{"formula": "Mg3Pt12Ga", "sg": "P4/mmm", "xc": "ML-DFT-r2SCAN", "maximum ρλ over the transport axes [×10⁻¹⁶ Ω m²]": 11.6}